Surrogate-model predictions

- HfRu(100) (Pm-3m)/PrHg(110) (Pm-3m) junction: ML-r2SCAN+rVV10 ideal work of separation 3.35 J m⁻²